Task: estimate the ML-r2SCAN+rVV10 result for Si3GeS7(01-12) in R-3.
Answer: surface energy 0.18 J m⁻²